Properties predicted by machine learning for real and hypothetical materials (not first-principles results)

We ran ML-r2SCAN on a single Co ↔ Ir site swap in PrCoIr (P6̄2m, no. 189) (charge: 0) and found that its energy required to interchange two atoms on nearby lattice sites is 0.18 eV.
When a single Ru ↔ Ge site swap in RuGe (Pm3̄m, no. 221) (charge: 0) is calculated with ML-r2SCAN, the energy required to interchange two atoms on nearby lattice sites is 2.93 eV.
When a single Na ↔ Pb site swap in NaPbF₅ (C2/c, no. 15) (charge: 0) is calculated with ML-r2SCAN, the energy required to interchange two atoms on nearby lattice sites is 2.01 eV.
We ran ML-r2SCAN on Na and Ca on each other's sites in CaNa2V4O12 (P4/nbm) (charge: 0) and found that its energy required to interchange two atoms on nearby lattice sites is 1.04 eV.
When a single Ni ↔ Si site swap in MgNi₂Si₂ (I4/mmm, no. 139) (charge: 0) is calculated with ML-r2SCAN, the energy required to interchange two atoms on nearby lattice sites is 1.57 eV.
When a single Ni ↔ Hf site swap in NiHf₂O₅ (Cc, no. 9) (charge: 0) is calculated with ML-r2SCAN+U, the energy required to interchange two atoms on nearby lattice sites is 1.24 eV.
When a single Mn ↔ Sn site swap in perovskite MnSnO₃ (Pnma, no. 62) (charge: 0) is calculated with ML-r2SCAN, the energy required to interchange two atoms on nearby lattice sites is 1.14 eV.
We ran ML-r2SCAN on Al and Nb on each other's sites in Nb2AlCa (P63/mmc) (charge: 0) and found that its energy required to interchange two atoms on nearby lattice sites is 0.73 eV.
We ran ML-r2SCAN on a single Ta ↔ Zn site swap in Ta₃Zn₃C (Fd3̄m, no. 227) (charge: 0) and found that its energy required to interchange two atoms on nearby lattice sites is 3.20 eV.
We ran ML-r2SCAN on a single Y ↔ Sc site swap in YScCu₂ (P4/mmm, no. 123) (charge: 0) and found that its energy required to interchange two atoms on nearby lattice sites is 0.22 eV.
When a single Ag ↔ Cd site swap in Ag₂CdSnSeS₃ (Cm, no. 8) (charge: 0) is calculated with ML-r2SCAN, the energy required to interchange two atoms on nearby lattice sites is 0.11 eV.
We ran ML-r2SCAN on a single Zr ↔ Au site swap in ordered Zr₂.₅Ti₀.₅Au (P4̄m2, no. 115) (charge: 0) and found that its energy required to interchange two atoms on nearby lattice sites is 1.37 eV.
We ran ML-r2SCAN on a single Al ↔ Ag site swap in YAgAl₃ (I4̄m2, no. 119) (charge: 0) and found that its energy required to interchange two atoms on nearby lattice sites is 0.13 eV.
When a single Ba ↔ Ta site swap in Ba₄Ta₂Te₂O₇ (Pnma, no. 62) (charge: 0) is calculated with ML-r2SCAN, the energy required to interchange two atoms on nearby lattice sites is 5.67 eV.
When a single Ca ↔ Gd site swap in Ca₄GdO(YO₃)₃ (Cm, no. 8) (charge: 0) is calculated with ML-r2SCAN, the energy required to interchange two atoms on nearby lattice sites is 0.15 eV.
We ran ML-r2SCAN+rVV10 on Se and Bi on each other's sites in Cu6Si3Bi2Se12 (Pnma) (charge: 0) and found that its energy required to interchange two atoms on nearby lattice sites is 2.51 eV.
When a single Ba ↔ P site swap in Ba₄Zn₃P₄O₁₇ (I4̄, no. 82) (charge: 0) is calculated with ML-r2SCAN, the energy required to interchange two atoms on nearby lattice sites is 6.64 eV.
When a single P ↔ Fe site swap in FeP (Fm3̄m, no. 225) (charge: 0) is calculated with ML-r2SCAN+rVV10, the energy required to interchange two atoms on nearby lattice sites is 4.08 eV.
We ran ML-r2SCAN on Ga and Al on each other's sites in Mg4Sc27Al2Ga3 (P4/mmm) (charge: 0) and found that its energy required to interchange two atoms on nearby lattice sites is -0.06 eV.
We ran ML-r2SCAN on a single Y ↔ Mg site swap in Mg₂Y (I4/mmm, no. 139) (charge: 0) and found that its energy required to interchange two atoms on nearby lattice sites is 0.89 eV.
When Tl and Rb on each other's sites in RbTlS2 (I4/mcm) (charge: 0) is calculated with ML-r2SCAN+rVV10, the energy required to interchange two atoms on nearby lattice sites is 2.29 eV.
We ran ML-r2SCAN on a single Ni ↔ Ca site swap in NiCa₃S₄ (P1̄, no. 2) (charge: 0) and found that its energy required to interchange two atoms on nearby lattice sites is 2.06 eV.
We ran ML-r2SCAN+rVV10 on Y and Se on each other's sites in Y2Se3 (R-3m) (charge: 0) and found that its energy required to interchange two atoms on nearby lattice sites is 8.68 eV.
When Se and Te on each other's sites in TeSeO (P21/c) (charge: 0) is calculated with ML-r2SCAN, the energy required to interchange two atoms on nearby lattice sites is 0.31 eV.
When Sb and Sc on each other's sites in Sc7NbFeSb3 (R3) (charge: 0) is calculated with ML-r2SCAN, the energy required to interchange two atoms on nearby lattice sites is 2.75 eV.
When a single Ga ↔ Ti site swap in TiGa₂ (I4₁/amd, no. 141) (charge: 0) is calculated with ML-r2SCAN, the energy required to interchange two atoms on nearby lattice sites is 2.10 eV.
When a single Fe ↔ V site swap in V₃Fe₁₅Au₂ (P6₃/mmc, no. 194) (charge: 0) is calculated with ML-r2SCAN, the energy required to interchange two atoms on nearby lattice sites is -0.10 eV.
We ran ML-r2SCAN on In and Pd on each other's sites in Pd3InAs3 (Pmn21) (charge: 0) and found that its energy required to interchange two atoms on nearby lattice sites is 1.16 eV.
When a single Tm ↔ Al site swap in Tm₃AlN (Pm3̄m, no. 221) (charge: 0) is calculated with ML-r2SCAN, the energy required to interchange two atoms on nearby lattice sites is 4.89 eV.
When a single Ti ↔ Ni site swap in Ti₃NiGa₂C (Fd3̄m, no. 227) (charge: 0) is calculated with ML-r2SCAN, the energy required to interchange two atoms on nearby lattice sites is 2.40 eV.
We ran ML-r2SCAN on a single K ↔ Bi site swap in K₂SrMgBi₂ (Pmc2₁, no. 26) (charge: 0) and found that its energy required to interchange two atoms on nearby lattice sites is 2.63 eV.
We ran ML-r2SCAN on a single Sc ↔ Ag site swap in ScAg₁₂ (I4/mmm, no. 139) (charge: 0) and found that its energy required to interchange two atoms on nearby lattice sites is 0.84 eV.